Rough figures, taken from calculations and perturbed at random.

The table lists the approximate r²SCAN migration energy for two-dimensional diffusion in the (1 0 0) plane for diffusion of interstitial Cl in monoclinic ZrO₂ (charge state -1) (remark: The r2SCAN search in 240 sites also met a path whose top is at only about 1.1 eV) as about 2.6 eV.
Based on approximate HSE06, the relative energy of an interstitial in the bulk of Al₀.₂₅Ga₀.₇₅As (main interface site as zero) for Al₀.₂₅Ga₀.₇₅As on GaAs(001) with F incorporated interstitially at the interface (1.56×10¹⁴/cm²) is estimated at about 0.04 eV.
As for diffusion of Ir-site Sn via Ir vacancies in Ir, the vacancy formation energy E_f with approximate r²SCAN comes out at 1.8 eV.
The ΔE_seg (bulk Si → interface) for Sb in place of Ge or Si at the interface of Si0.5Ge0.5 on Si(001) (1.69×10¹⁴ per cm²) (remark: the alloy is an ordered stand-in), according to approximate HSE06, is about 0.06 eV.
Evaluating the upper-bound migration barrier for 2D percolation within the (1 0 0) plane for diffusion of O-site F via O vacancies in θ-Al₂O₃ (charge state +3) (remark: The guest and the vacancy have formal charges of one sign, so they may repel, and be kept together only by the definition) with approximate r²SCAN gives 2.1 eV.
The short answer is that the approximate HSE06 highest TS energy among impurity hops for Ge migration by the vacancy mechanism in Ga2O3 (C2/m, β-phase, on Ga's site, paired with a vacancy of Ga, charge -2) is 2.9 eV.
Question: For cubic HfO₂(110)/YNiSb(110), what is the ΔE_v (film relative to the substrate) in approximate r2SCAN+rVV10 with HSE06 band edges? Answer: about -3.95 eV.
The approximate r²SCAN functional places the E_m (3D) for As migration by the vacancy mechanism in CdTe (F-43m, zinc-blende, on Te's site, paired with a vacancy of Te, charge +1) at about 1.68 eV.
Using approximate r²SCAN, we find that the E_m (3D) for diffusion of W-site Re via W vacancies in W (remark: The final single points moved r2SCAN's barrier by +0.27 eV, so it depends on the k-points, or on which electronic state a run finds) is 1.79 eV.
Based on approximate r²SCAN, the vacancy formation energy E_f for Co migration by the vacancy mechanism in Pt (Fm-3m, fcc, on Pt's site, paired with a vacancy of Pt) (remark: In r2SCAN the guest polarises the host, so that the supercell has 24 Bohr magnetons at the lowest form, and 20 at the saddle; The program warned of saddle_point at the lowest form or on the highest hop, so an electronic state may not be the lowest) is estimated at 0.3 eV.
According to approximate HSE06, the (3-/-) charge transition level above the VBM for a vacancy–Li defect pair (V_{O}–Li_{Be}) in wurtzite BeO (No. 186) (remark: Li_Be–v_O(-3) is lower with its parts further apart) equals about 9.1 eV.
Checked the approximate r2SCAN (VASP, mesh ang: 32) segregation energy per defect for a Σ27(115) grain boundary in Co with substitutional C at the tight site and got about -0.78 eV.
For the ΔE_seg (bulk reference) for a-Zr₀.₅₀Si₀.₅₀/Si interface model 3 with P_Si in plane 4 (site 1, 4 Si in the first shell), the approximate r2SCAN (VASP, relaxed) value is -0.5 eV.
The ΔE_seg (bulk reference) obtained with approximate r2SCAN (VASP, relaxed) for substitutional B on Si site 11 (7 Ti and 2 Si neighbors) in the film of the amorphous Ti₀.₅₀Si₀.₅₀/Si contact (sample 7) is -0.43 eV.
[approximate r²SCAN] The relative energy of the most stable configuration found at 4.37 Å separation (q = 0, closest pair set to zero) for a Ge–Be defect pair (Ge_{Al}–Be_{Al}) in AlN is 0.22 eV.
Result for an O–Al defect pair (Oᵢ–Al_{Y}) in cubic Y₂O₃, approximate HSE06 level, association energy for Fermi level at the conduction band minimum (isolated defects minus complex): about -0.23 eV.
